Surrogate-model predictions for materials that may not exist:

Crystal; Symmetry; Method; Predicted E_gap [eV]
hexagonal lithium vanadium disulfide; P6_3/mmc, no. 194; ML-HSE06+D3; 1.34
monoclinic Sr3MnSe2O8; P2_1, no. 4; ML-HSE; 4.19
triclinic C32H16I2O8Sn; P-1, no. 2; ML-HSE; 2.69
tetragonal CaSrIr2Si2; P4mm, no. 99; ML-HSE; 0.00
hexagonal Sr2MgGeTe; P6_3/mmc, no. 194; ML-HSE; 0.88
H18C20IBrO4; Pc; ML-HSE; 3.56
triclinic Cd9Ga6Sn2Se2S18; P1, no. 1; ML-HSE; 2.26
Ca3PbTi4O12; Pm; ML-HSE; 3.31
Ba2InGaO5; Imma; ML-DD-RSH-CAM with spin-orbit coupling; 4.15
monoclinic Li3CuCo3RuO8; P2, no. 3; ML-HSE; 1.76
orthorhombic HgRuAl2O6; Cmmm, no. 65; ML-HSE; 1.81
trigonal Li2BaTe2; P-3m1, no. 164; ML-HSE06 with spin-orbit coupling; 2.59
triclinic YAsSe3; P-1, no. 2; ML-HSE; 1.55
Sc8U4Mg3In; R-3m; ML-HSE; 0.00
hexagonal phosphorus(V) fluoride; P6_3/mmc, no. 194; an ML model of an optimally tuned hybrid; 11.26
tetragonal Bi2MnO4; P4_2/mmc, no. 131; ML-evGW0; 1.78